Estimated by a model fitted to DFT

Q: What does surrogate r2SCAN+rVV10 give for a hexagonal dysprosium (10$\bar{1}$0)/cubic CoGa (111) stack?
A: The work per unit area to separate the interface into two free surfaces is 3.83 J m-2.